Output of a DFT surrogate for possibly hypothetical materials

When the (100) facet of ScNa2KCl6 (space group P-1, #2) is calculated with ML-r2SCAN+rVV10, the γ_surf is 0.25 J/m².
We ran ML-r²SCAN on the (110) facet of AlHgCsSe3 (space group P2_1/c, #14) and found that its γ_surf is 0.15 J/m².
We ran ML-PBEsol on the (10-10) facet of Ta4AlSe9 (space group P3m1, #156) and found that its γ_surf is 0.58 J/m².
We ran ML-r²SCAN on the (001) facet of GaPt4Mg3 (space group I4/mmm, #139) and found that its γ_surf is 1.65 J/m².
We ran ML-r²SCAN on the (010) facet of Al2AgNaS4 (space group Pc, #7) and found that its γ_surf is 0.49 J/m².
We ran ML-r2SCAN+rVV10 on the (100) facet of InAgGeSe4 (space group I-4, #82) and found that its γ_surf is 0.55 J/m².
We ran ML-r²SCAN on the (110) facet of OsCr5NbTa2 (space group P422, #89) and found that its γ_surf is 3.12 J/m².
When the (11-20) facet of HfGe2N4 (space group R-3, #148) is calculated with ML-r²SCAN, the γ_surf is 1.72 J/m².
We ran ML-r²SCAN on the (001) facet of HfY2GeTe6 (space group C2/m, #12) and found that its γ_surf is 0.10 J/m².
We ran ML-r²SCAN on the (11-1) surface of Na3Ag3O8 (space group C2/m) and found that its γ_surf is 0.39 J/m².
We ran ML-r²SCAN on the (100) facet of Pd3Ag2Zn14La6 (space group Cmm2, #35) and found that its γ_surf is 1.11 J/m².
When the (10-17) facet of Zn4CuPt2 (space group R-3m, #166) is calculated with ML-r²SCAN, the γ_surf is 1.18 J/m².